{"formula": "lithium niobium telluride (Li2NbTe4)", "sg": "#14", "xc": "ML-HSEsol", "E_form [eV/atom]": -0.70}
{"formula": "barium nickel fluoride (Ba2Ni3F10)", "sg": "#12", "xc": "ML-r2SCAN+U+rVV10", "E_form [eV/atom]": -3.08}
{"formula": "potassium plutonium vanadium chloride (KPuVCl6)", "sg": "#163", "xc": "ML-r2SCAN+U", "E_form [eV/atom]": -2.14}
{"formula": "Al3In3O8", "sg": "Cmm2", "xc": "ML-r2SCAN", "E_form [eV/atom]": -2.45}
{"formula": "Sr2Ge3Bi2S10", "sg": "#12", "xc": "ML-r2SCAN+rVV10", "E_form [eV/atom]": -0.89}
{"formula": "Mn2Fe2Pt2GaAl", "sg": "I4mm", "xc": "ML-r2SCAN", "E_form [eV/atom]": -0.44}
{"formula": "rubidium europium chloride (RbEu2Cl5)", "sg": "#14", "xc": "ML-r2SCAN+rVV10", "E_form [eV/atom]": -2.71}
{"formula": "WCuO3F2", "sg": "#11", "xc": "ML-r2SCAN+U", "E_form [eV/atom]": -2.08}
{"formula": "Ir4ZnY3 intermetallic", "sg": "#166", "xc": "ML-r2SCAN", "E_form [eV/atom]": -0.70}
{"formula": "niobium bismuth antimonide (Nb2BiSb)", "sg": "#194", "xc": "ML-r2SCAN", "E_form [eV/atom]": -0.10}
{"formula": "Mo2NiPt3Zn2 intermetallic", "sg": "#224", "xc": "ML-r2SCAN", "E_form [eV/atom]": -0.28}
{"formula": "lanthanum yttrium magnesium arsenide (La2YMgAs4)", "sg": "#10", "xc": "ML-r2SCAN+rVV10", "E_form [eV/atom]": -1.41}
{"formula": "In4NaGeSb3", "sg": "#215", "xc": "ML-r2SCAN+rVV10", "E_form [eV/atom]": -0.16}
{"formula": "AlGe3N5", "sg": "#33", "xc": "ML-r2SCAN", "E_form [eV/atom]": -0.42}
{"formula": "strontium magnesium gold silicide (SrMg2AuSi)", "sg": "#115", "xc": "ML-r2SCAN", "E_form [eV/atom]": -0.47}
{"formula": "MgInGe2Bi3", "sg": "#1", "xc": "ML-r2SCAN+rVV10", "E_form [eV/atom]": 0.03}